Estimated by a model fitted to DFT

film of V$_3$Si(100) (Pm-3n) on K$_2$Se(111) (Fm-3m) | surrogate r²SCAN+rVV10 (remark: this method failed a lab check: work of separation) | W$_{sep}$: 0.94 J m⁻²
film of TiTc(100) (Pm-3m) on MgIn$_2$S$_4$(100) (Fd-3m) | surrogate r²SCAN+rVV10 (remark: this method failed a lab check: work of separation) | W$_{sep}$: 2.55 J m⁻²